Surrogate-model predictions

With surrogate r²SCAN+rVV10, we obtain for Ba4As2O(101) covered by TaB(010) (remark: this method failed a lab check: work of separation) a work of separation of 1.52 J/m².

Calculations on HfS2(0001) covered by CuSe2(001) with surrogate r²SCAN+rVV10 (remark: this method failed a lab check: work of separation) yield a work of separation of 0.26 J/m².

Calculations on Ba2ZnO3(001) covered by OsP2(101) with surrogate r²SCAN+rVV10 yield a work of separation of 1.38 J/m².

With surrogate r²SCAN+rVV10, we obtain for VP(10-10) covered by LaCd(100) a work of separation of 2.5 J/m².

Calculations on R32 Ni3Se2(10-11) on Fm-3m Cu(111) with surrogate r²SCAN+rVV10 yield a work of separation of 1.86 J/m².

With surrogate r²SCAN+rVV10, we obtain for Li(110) on Ti5Si3(10−10) (Mn5Si3 structure) (remark: this method has passed no lab check, and failed one on pairs that react) a work of separation of 1.97 J/m².

Calculations on Cu3TaSe4(110) covered by cubic TaN(100) with surrogate r²SCAN+rVV10 (remark: this method failed a lab check: work of separation) yield a work of separation of 0.94 J/m².

Calculations on BaBiO3(111) covered by FeCo(110) with surrogate r²SCAN+rVV10 (remark: this method failed a lab check: work of separation) yield a work of separation of 2.81 J/m².

With surrogate r²SCAN+rVV10, we obtain for ZnTe(110) covered by hexagonal YSi2(10-10) (remark: this method failed a lab check: work of separation) a work of separation of 0.46 J/m².

With surrogate r²SCAN+rVV10, we obtain for a film of La(001) on VSi2(0001) (C40 structure) (remark: this method has passed no lab check, and failed one on pairs that react) a work of separation of 2.59 J/m².

Calculations on CoB(110) covered by Ta2GaC(0001) with surrogate r²SCAN+rVV10 yield a work of separation of 5.36 J/m².

Calculations on Ti2GaC(10-10) covered by MoP2(021) with surrogate r²SCAN+rVV10 yield a work of separation of 1.94 J/m².

Calculations on ZrSi(010) covered by Zr2Se(100) with surrogate r²SCAN+rVV10 yield a work of separation of 1.82 J/m².

With surrogate r²SCAN+rVV10, we obtain for NbIr3(111) covered by PtSn2(111) a work of separation of 2.81 J/m².

Calculations on OsSb2(110) covered by ScPt(110) with surrogate r²SCAN+rVV10 (remark: this method failed a lab check: work of separation) yield a work of separation of 2.2 J/m².

Calculations on Ga(111) covered by Na(100) with surrogate r²SCAN+rVV10 yield a work of separation of 1.18 J/m².